Calculated results with some random noise added

compound & symmetry & system & functional & remark & result \\
\hline
hafnium dioxide & Pca21, #29 & H-Zr pair (H_i–Zr_Hf) & approximate HSE06 & - & Eb for Zr_Hf^{0} + H_i^{+1} ⇌ (Zr_Hf-H_i)^{+1} (positive = bound) 0.17 eV \\
corundum (aluminium oxide) & - & Hf-Ga pair (Hf_Al–Ga_Al) & approximate HSE06 & some electrons of Ga_Al–Hf_Al(-3) may be the host's own & transition level (-1/-3) above Ev 8.84 eV \\
wurtzite GaN & P63mc & Mn on Ga's site next to Sc on Ga's site & approximate HSE06 & - & double donor level (+2/+1) above Ev 1.37 eV \\
AlN & P63mc & Mo migration by the interstitial mechanism, wurtzite, charge +2, unpaired electrons: 2 & approximate r²SCAN & - & energy barrier for migration within the (0 0 1) plane 2.31 eV \\